The numbers that follow are not calculations or measurements: all are machine-learned estimates of what the specified method would give. Some random noise has been added.

According to ML-predicted HSE06 hybrid DFT, the association energy for neutral pair from neutral constituents (> 0 is attractive) for W replacing In neighboring Sb replacing O (W$_{\mathrm{In}}$–Sb$_{\mathrm{O}}$) in bixbyite In$_{2}$O$_{3}$ (Ia$\bar{3}$, cubic) equals -0.8 eV.
The binding energy (neutral defects, energy released on pairing) for a vacancy of In next to vanadium on In's site in bixbyite In2O3 (Ia-3), according to ML-predicted HSE06 hybrid DFT, is 3.7 eV.
Result for one Au atom adsorbed on the sheet next to Ta on the Mo sublattice in 1L MoS₂, ML-predicted HSE06 hybrid DFT level, association energy (energy released on pairing, with all species neutral): 1.04 eV.
The value we adopt for the ML-predicted HSE06 hybrid DFT pair binding energy for neutral defects (positive if bound) of tellurium substituting for sulfur adjacent to silicon substituting for sulfur in zinc-blende ZnS (F-43m) is about 0.77 eV.
Property: pairing energy for neutral pair from neutral constituents (> 0 is attractive); system: the complex formed by Pt at an interstitial site and Pt at an interstitial site (Pt_i–Pt_i) in cubic zinc telluride; ML-predicted HSE06 hybrid DFT value: 1.18 eV.
For the product of one Cr atom adsorbed on the sheet falling into the Mo monovacancy in 1L MoS₂ (remark: all defects neutral), ML-predicted HSE06 hybrid DFT gives the pairwise binding energy as 7.17 eV.
With the ML-predicted HSE06 hybrid DFT functional, the binding energy (neutral defects, isolated defects minus complex) for interstitial B next to interstitial Li in rutile GeO2 (P42/mnm) works out to about 0.37 eV.
For a defect pair of a nitrogen substitutional on oxygen and a cobalt substitutional on yttrium in C-type Y<sub>2</sub>O<sub>3</sub>, ML-predicted HSE06 hybrid DFT gives the association energy (isolated defects minus complex) for neutral defects as 0.60 eV.
Modelling S on O's site next to interstitial Al in cubic Sc2O3 (Ia-3) with ML-predicted HSE06 hybrid DFT, one finds that the E_bind for neutral defects (energy released on pairing) is 0.7 eV.
As for Pd in an interstitial position paired with a F atom occupying an O lattice site in fluorite cerium dioxide, the binding energy (positive if they attract) (between neutral defects) with ML-predicted HSE06 hybrid DFT comes out at about 0.6 eV.
